Estimates, from a fitted model

For each compound: ML-estimated κ_L [W m⁻¹ K⁻¹]; ML-estimated volume modulus [GPa]
GeBiSe3: 1.05, 39.1
As6Ca2CdSb2Zn9: 1.25, 58
CoCl3 (cobalt(III) chloride): 3.86, 23.1
BiKZn: 1.61, 26.3
Ga2HgO4: 4.76, 160
Cd3Cu6Ge3Te13Se3: 1.52, 49.2
TbMg2As2: 5.8, 58
As2HgLi4: 1.19, 38.8
Ba2BeSb2: 1.25, 34.3
Nb0.64Ta0.16CoSb: 3.17, 145
F-43m CaSnTb: 3.34, 51
Al2Ba5P6: 1.33, 43.3
Al4PbTe7: 1.03, 23.1
BiCaO: 2.51, 53
Bi2Cs3K3Se6: 0.407, 14.3
Nb0.85Co0.8Ni0.2Sb: 3.41, 145